Estimates, from a fitted model

# ML-estimated band gap [electron volts]; ML-estimated thermal conductivity [W m⁻¹ K⁻¹]; ML-estimated bulk modulus K [GPa]; ML-estimated volume per atom [Å³]
Mn<sub>0.5</sub>Fe<sub>0.5</sub>CO<sub>3</sub>: 3.6, 3.9, 109, 10.11
MgBrF: 7.3, 3.8, 39.6, 18.67
Ba<sub>2</sub>GdCl<sub>7</sub>: 5.9, 1.0, 34.7, 27.9
I3 Ir1: 1.5, 2.0, 22.8, 32.2
K6Mn3Zn4In4S16: 2.8, 1.5, 31.6, 24.8
NaCr0.94Sc0.06Te2: 0.54, 1.4, 36.3, 25.9
EuSnAg2Se4: 1.5, 0.53, 38.5, 26.2
Y<sub>2</sub>SeBr<sub>2</sub>O<sub>11</sub>: 4.6, 1.5, 55, 14.79
NiO<sub>0.85</sub>F<sub>0.15</sub>: 3.8, 12, 180, 9.65
TbCo0.3Fe0.7O3: 1.7, 3.3, 178, 11.37
Sr<sub>1.3</sub>La<sub>0.001</sub>Ti<sub>0.699</sub>O<sub>3</sub>: 3.3, 2.8, 144, 13.28
BaPdSeF: 1.4, 4.0, 62, 21.2
Sr5Al2Ag6Se11: 2.0, 0.50, 48.7, 25.1
RbPrO<sub>2</sub>: 4.4, 2.6, 75, 18.94
KGaS<sub>2</sub> (potassium gallium disulfide): 3.7, 2.8, 31.5, 24.9
CaTa<sub>2</sub>NO<sub>5</sub>: 2.6, 2.6, 173, 12.17
LiGa<sub>0.8</sub>In<sub>0.2</sub>Te<sub>2</sub>: 1.9, 2.8, 30.4, 29.7
Si0.8Ti0.2I4: 1.8, 0.61, 8.7, 42.4
GdIO: 4.5, 2.7, 38.1, 24.6
Ca<sub>1.5</sub>Co<sub>0.5</sub>GeO<sub>4</sub>: 3.4, 2.4, 105, 13.23
B<sub>4</sub>H<sub>6</sub>RuO<sub>4</sub> [C2/m]: 3.8, 3.3, 25.2, 9.14
Ta<sub>2</sub>Cd<sub>0.1</sub>P<sub>2</sub>Pb<sub>0.9</sub>O<sub>11</sub>: 3.8, 2.0, 84, 13.83
RbIn<sub>5</sub>Hg<sub>4</sub>Te<sub>12</sub>: 1.0, 0.51, 23.2, 34.6
Cu<sub>2</sub>In<sub>0.9</sub>Cr<sub>0.1</sub>AlS<sub>4</sub>: 2.2, 2.5, 80, 19.75